crystal, symmetry, functional, E_form [eV per atom]
AgRb4Br5, I4, ML-r2SCAN+rVV10, -1.7
Sn3Mn3Rb6GeS14, P1, ML-r2SCAN+rVV10, -1.0
Cu2SbSiTe4, I-42m, ML-HSEsol, -0.1
HfNBi, I4/mmm, ML-r2SCAN, -1.1